Surrogate-model predictions

HfO2 (Pca21), Ti on Hf's site next to interstitial vanadium (V, which isn't a vacancy) by ML-estimated HSE06 => association energy ((Ti_Hf-vanadium_i) (q = -3) from Ti_Hf (q = -2) + vanadium_i (q = -1), positive means attraction) 0.36 eV
wurtzite GaN, nearest-neighbor Te_N–Vac_N pair by surrogate HSE06 => association energy ((Te_N-Vac_N) (q = +1) from Te_N (q = +1) + Vac_N (q = 0), positive means attraction) 1.05 eV
4H-SiC, nearest-neighbor B_Si–Li_i pair by estimated HSE06 => association energy ((B_Si-Li_i) (q = 0) from B_Si (q = -1) + Li_i (q = +1), positive means attraction) 1.28 eV